Rough figures, taken from calculations and perturbed at random

Task: estimate the approximate HSE06 result for the silicon–silicon complex (Si_{Hf}–Si_{Hf}) in HfZrO4 (HZO) [No. 7] (an ordered alloy) (remark: the host may rearrange around Si_Hf–Si_Hf(+2)).
Answer: binding energy (positive means attraction) for (Si_{Hf}-Si_{Hf}) (q = +2) formed from Si_{Hf} (q = +1) + Si_{Hf} (q = +1) 0.73 eV

Q: What does approximate HSE06 give for Cl on O's site next to Ga on Zr's site in monoclinic ZrO2 [P21/c]?
A: The (0/2-) charge transition level above the VBM is 5.57 eV.

Q: What does approximate HSE06 give for the vacancy–carbon complex (V_{Si}–C_{Si}) in 4H-silicon carbide (remark: C_Si–v_Si can rearrange into a lower defect)?
A: The (0/-) charge transition level above the VBM is 1.06 eV.

Q: What does approximate HSE06 give for the scandium–nitrogen complex (Sc_{Hf}–N_{O}) in monoclinic hafnium oxide (remark: N_O–Sc_Hf(+3) has rearranged away from the named sites)?
A: The (3+/2+) charge transition level above the VBM is 1.6 eV.

Task: estimate the approximate HSE06 result for the carbon–gold complex (C_{Si}–Au_{Si}) in Si (silicon).
Answer: (+/0) charge transition level above the VBM 0.82 eV

Q: What does approximate HSE06 give for the silicon–aluminum complex (Si_{B}–Al_{B}) in h-boron nitride [No. 194]?
A: The (0/-) charge transition level above the VBM is 3.48 eV.

Task: estimate the approximate HSE06 result for the iron–calcium complex (Fe_{Ga}–Ca_{Ga}) in GaN (gallium nitride).
Answer: binding energy (positive means attraction) for (Ca_{Ga}-Fe_{Ga}) (q = 0) formed from Ca_{Ga} (q = 0) + Fe_{Ga} (q = 0) 0.82 eV

Task: estimate the approximate r2SCAN result for diffusion of interstitial zinc in rhombohedral yttrium oxyfluoride (neutral).
Answer: migration barrier in the (0 0 1) plane 1.11 eV